Properties predicted by machine learning for possibly hypothetical materials:

With ML-r2SCAN, we obtain for Hg₂Zn₇MgSe₁₀ (space group C222₁) a mean lattice thermal conductivity with one isotope of each element at 300 K by the Boltzmann equation in r2SCAN of 2.1 W/(m K).
Calculations on TiCa₃Sr₃S₈ (space group R3̄m) (absolute temperature 300 K) with ML-r²SCAN+rVV10 yield an isotopically pure lattice thermal conductivity of 4 W/(m K).
With ML-r²SCAN+rVV10, we obtain for NaBiGeS4 (space group P2) (at 300 K) an isotopically pure lattice thermal conductivity of 0.8 W/(m K).
With ML-r²SCAN+rVV10, we obtain for TaAg₃S₄ (space group Pnma) a mean lattice thermal conductivity with one isotope of each element at 300 K by the Boltzmann equation in r2SCAN of 0.4 W/(m K).
Calculations on ZnInGaSe4 (space group R3m) (at 300 K) with ML-r2SCAN yield an isotopically pure lattice thermal conductivity of 5 W/(m K).
With ML-r²SCAN+rVV10, we obtain for Ag2ZnGeS4 (space group I-42m) a mean lattice thermal conductivity with one isotope of each element at 300 K by the Boltzmann equation in r2SCAN of 1.1 W/(m K).
With ML-r2SCAN, we obtain for Pt₃Mo₃Zr₂Mg₇O₂₆ (space group P1̄) (absolute temperature 300 K) an isotopically pure lattice thermal conductivity of 4 W/(m K).
With ML-r2SCAN, we obtain for Y₂ZnSe₄ (space group Fd3̄m) (absolute temperature 300 K) an isotopically pure lattice thermal conductivity of 4 W/(m K).